Estimated by a model fitted to DFT

{"compound": "wurtzite AlN", "system": "Ca on the Al sublattice with Cr at an interstitial site as its nearest neighbour", "method": "ML-predicted HSE06", "stabilization energy of the pair in Ca_Al(-1) + Cr_i(+2) → Ca_Al–Cr_i(+1) [eV]": 1.6}
{"compound": "anatase TiO2", "space_group": "I41/amd", "system": "nearest-neighbor pair of a Mn interstitial and a F_i interstitial", "method": "estimated HSE06", "binding energy with the Fermi level at mid-gap [eV]": 0.52}
{"compound": "monoclinic HfO2", "system": "nearest-neighbor pair of substitutional Zr on the Hf sublattice and Fe on the Hf site", "method": "surrogate HSE06", "binding energy (attraction positive) for Fe_Hf(0) + Zr_Hf(0) → Fe_Hf–Zr_Hf(0) [eV]": 0.03}
{"compound": "zinc-blende InP", "system": "complex of Sb substituting for In and W substituting for In at nearest-neighbour separation", "method": "ML-predicted HSE06", "binding energy (positive if they attract) (Sb_In(+2) + W_In(+2) → Sb_In–W_In(+4)) [eV]": -1.06}
{"compound": "zinc-blende GaAs", "space_group": "F-43m", "system": "interstitial Be atom and the Lu_Ga substitutional defect side by side", "method": "ML-estimated HSE06", "binding energy (Fermi level at the conduction band's bottom) [eV]": 0.28}
{"compound": "zinc-blende GaP", "system": "complex of rhenium in place of one gallium atom and an extra, interstitial cobalt atom", "method": "ML-HSE06", "energy gain upon Re_Ga(0) + Co_i(0) → Re_Ga–Co_i(0) [eV]": 0.85}
{"compound": "diamond cubic Si", "space_group": "Fd-3m", "system": "F on Si's site next to interstitial Na", "method": "surrogate HSE06", "binding energy evaluated at the conduction band's bottom [eV]": 1.43}
{"compound": "α-quartz SiO2", "system": "complex of Sc substituting for Si and one Be atom in place of a host Si atom at nearest-neighbour separation", "method": "ML-estimated HSE06", "E_B (neutral) [eV]": 2.13}
{"compound": "bixbyite Sc2O3", "system": "complex of magnesium replacing a scandium atom and niobium on the scandium site", "method": "ML-HSE06", "binding energy in the neutral charge state [eV]": 3.89}
{"compound": "diamond-cubic Ge", "space_group": "Fd-3m", "system": "Zn on Ge's site next to a vacancy of Ge", "method": "ML-estimated HSE06", "defect-pair binding energy for Zn_Ge(-2) + v_Ge(0) → Zn_Ge–v_Ge(-2) [eV]": 0.99}
{"compound": "cuprite Cu2O", "system": "substitutional Be on the Cu site and Lu on the Cu sublattice side by side", "method": "ML-predicted HSE06", "binding energy for all-neutral constituents [eV]": 0.24}
{"compound": "zincite (ZnO)", "system": "N at an interstitial site as a nearest neighbour of one La atom in place of a host Zn atom", "method": "surrogate HSE06", "defect-pair binding energy for La_Zn(+1) + N_i(+1) → La_Zn–N_i(+2) [eV]": -0.46}
{"compound": "BN", "space_group": "F-43m", "system": "Ga_B-Cu_i complex", "method": "surrogate HSE06", "binding energy with pair and constituents neutral [eV]": 0.76}
{"compound": "monoclinic ZrO2", "system": "C on O's site next to a vacancy of Zr", "method": "ML-predicted HSE06", "binding energy (positive if they attract) (C_O(+4) + v_Zr(-4) → C_O–v_Zr(0)) [eV]": 5.59}
{"compound": "zircon, ZrSiO4", "system": "N_O-Sn_Si complex", "method": "ML-estimated HSE06", "binding energy (positive if they attract) (N_O(+4) + Sn_Si(0) → N_O–Sn_Si(+4)) [eV]": 0.79}
{"compound": "rhombohedral LaAlO3", "system": "C on La's site next to In on Al's site", "method": "ML-HSE06", "binding energy of the complex formed via C_La(+1) + In_Al(0) → C_La–In_Al(+1) [eV]": 0.42}